Machine-learning estimates, not calculations

With surrogate HSE06, we obtain for barium interstitial migration in θ-Al2O3 in C2/m, No. 12 (+2 charge state) a migration barrier of 1.33 eV.

With surrogate HSE06, we obtain for ruthenium interstitial migration in zinc-blende ZnS in F-43m, No. 216 (neutral) a migration barrier of 1.04 eV.

With ML-estimated r2SCAN, we obtain for germanium interstitial migration in α-quartz SiO2 in P3_221, No. 154 (+4 charge state) a migration barrier of 0.67 eV.

With ML-estimated r2SCAN, we obtain for vacancy-assisted diffusion of substitutional hydrogen on titanium sites in hcp Ti in P6_3/mmc, No. 194 a migration barrier of 0.8 eV.